Machine-learning estimates, not calculations

Formula & Functional & Remark & Work of interfacial separation [J/m2] \\
\hline
R-3 ZnTiO3(0001) on R-3 MgTiO3(0001) & surrogate r²SCAN+rVV10 & - & 2.59 \\
P6$_{3}$/mmc CuS(0001)/R-3m La$_{2}$GeI$_{2}$(0001) interface & surrogate r²SCAN+rVV10 & this method failed a lab check: work of separation & 0.32 \\